Output of a DFT surrogate for known or invented materials (not calculations)

[ML-r2SCAN+U] Tl₂SnNiF₆ [Fm3̄m]: distance to the next conduction band of its spin = 0.1 eV
[ML-r²SCAN] Mn₁₂Cu₃Ga [P4/mmm]: sunlight absorbed by an opaque piece = 44 %
[ML-r²SCAN] Ca₃O₄ [Pbam], at 300 K: median lifetime (heat carriers) = 3.6 ps
[ML-r²SCAN] Mg₂Rh₃ZnSb₄ [P4̄m2]: interband ε2 (1.5 eV) = 14
[ML-r²SCAN] La₄YPd₅ [P4/mmm]: interband ε2 (2 eV) = 17
[ML-r²SCAN] CaCo6Ge6 [Immm]: elastic constant (C12) = 75 GPa
[ML-r²SCAN] Y₇Al₃Cu₁₀Si₆ [P4]: interband ε2 (1 eV) = 26
[ML-r²SCAN] IrMnZnIn [Pmmm]: formation energy with spin-orbit coupling = -0.2 eV/atom
[ML-r2SCAN+U] FeSc₂MnO₆ [P1], at 300 K: frequency below which heat is carried (90%) = 223 cm-1
[ML-r2SCAN+rVV10] Ru₂BiAs [P2₁/c]: Young's modulus = 143 GPa
[ML-r2SCAN+rVV10] NaCl-type LiH(100) on top of cubic CaO(100): shortest distance across = 2.0 Å
[ML-r²SCAN] Ba₂YAlSe₅ [Cmc2₁]: hole polaron mass = 1.7 m_e